Formula  Symmetry  Method  Real part of the refractive index at 589 nm with the electric field perpendicular to c
AmLiNpO6  P-31c, No. 163  ML-r2SCAN shifted to the HSE06 gap  2.80
Ba7Ir(AlO3)6  R-3  ML-r2SCAN shifted to the HSE06 gap  1.86
Zr3MoN6  R3, No. 146  ML-r2SCAN shifted to the HSE06 gap  3.86
CsIBrF  R3m, No. 160  ML-r2SCAN+rVV10 shifted to the HSE06 gap  1.60
Li2Sc2Ga2O7  P-3m1  ML-r2SCAN shifted to the HSE06 gap  1.88
Si7H8MnO7  P3221, No. 154  ML-r2SCAN+rVV10 shifted to the HSE06 gap  1.70
Sr3CaGa8Se16  I422, No. 97  ML-r2SCAN+rVV10 shifted to the HSE06 gap  2.59
KSrBiF6  P-6, No. 174  ML-r2SCAN shifted to the HSE06 gap + SOC  1.68
ZnMnGa4O8  P-4  ML-r2SCAN+rVV10 shifted to the HSE06 gap  1.84
CdYb2Te4  I-4, No. 82  ML-r2SCAN+rVV10 shifted to the HSE06 gap  2.51
PaBiO4  I41md, No. 109  ML-r2SCAN+U shifted to the HSE06 gap  2.30
KTlCaF6  P42nm, No. 102  ML-r2SCAN shifted to the HSE06 gap  1.46